# Output of a DFT surrogate (not simulated directly)

the K3Sb(10-11) (P63/mmc)/Y2SiO5(10-1) (C2/c) interface, lattice match 2 was studied in ML-r²SCAN+rVV10 with HSE06 band edges, where its valence offset (film less substrate) equals 4.19 eV. Within ML-hybrid DFT (HSE06), Mg6TiBi2O11 (No. 225) is found to have an electronic permittivity of 4.12. La8Cd2NiRh (No. 164) was studied in ML-DFT (r2SCAN), where its formation energy equals -0.28 eV/atom. Zn2CuNi2Ir2 (No. 38) was studied in ML-DFT (r2SCAN), where its plasma frequency equals 4.01 eV. Within ML-DFT (r2SCAN), crystalline Ti3AlC4 on top of a-Al2O3, with 7 O/nm² at the interface (remark: a learned potential made the glass; this method failed a lab check) is found to have an effective work function of 4.38 eV. Within ML-DFT (r2SCAN), the (1 5 0) facet of Ca3ZnO (No. 63) is found to have a work function of 2.81 eV. Within ML-r²SCAN+rVV10, Al3Sc(111) on S-terminated Ti2SC(0001) (remark: this method failed a lab check) is found to have a work of separation of 1.92 J/m². K2RbPu3O12 (No. 12) was studied in ML-DFT (r2SCAN), where its hole mass equals 6.4 m_e. YLa7Au4O18 (P1) was studied in ML-DFT (r2SCAN), where its electronic permittivity by r2SCAN equals 5.00. Ba5CaSb2As2 (No. 10) was studied in ML-r²SCAN+rVV10, where its hole mass equals 0.96 m_e. a solid solution of bromine in copper at a temperature of 700 K was studied in ML-DFT (r2SCAN), where its free energy of segregation to grain boundaries equals -1.12 eV. Within ML-DFT (r2SCAN), BeCd3C6 (No. 36) is found to have a shear modulus of 50 GPa. Within ML-r²SCAN with HSE06 band edges, an Al-on-Mn antisite (Al_Mn) in MnAl4O7 (No. 15) (defect formation energy minimized over growth conditions) (remark: further charges may be stable) is found to have a formation energy with Fermi level in mid gap of 1.30 eV. LaGeI (2L) was studied in ML-r²SCAN+rVV10 (remark: this method failed a lab check), where its work of separation equals 0.230 J/m². Within ML-r²SCAN+rVV10, KNaLi2Th2Cl12 (No. 121) is found to have a formation energy of -2.38 eV/atom. Within ML-DFT (r2SCAN), TiNb(PO4)3 (No. 6) is found to have an electronic permittivity of 3.38.